Compound, Space group, Functional, Result
cubic Cs2NaScBr6, Fm-3m, ML-r2SCAN+rVV10, estimated direct gap E_g^dir 3.6 eV
hexagonal NdVInFe5Ir, P-62m, ML-DFT (r2SCAN), elastic constant C33 202 GPa
"Ti2GaN(0001) on top of germanium(111), coincidence cell 3", -, ML-r2SCAN+rVV10, closest atomic contact across the interface 2.5 angstrom
tetragonal LaPdAlGa2, I-4m2, ML-DFT (r2SCAN), absorptive part of the interband relative permittivity at 1 eV 25
hexagonal Ti6CoF2, P-62m, ML-DFT (r2SCAN), electronic DOS at the Fermi energy 0.61 per eV per atom
monoclinic Rb3Y2ScS6, C2/m, ML-r2SCAN+rVV10, D_calc 3.6 g/cm3
Au6AsCu5, Cmmm, ML-DFT (r2SCAN), absorptive part of the interband relative permittivity at 5 eV 5.8
tetragonal Ir2AlSi, P4/mmm, ML-DFT (r2SCAN), energy gain of the FM state over the most stable alternative spin configuration -1 meV per magnetic atom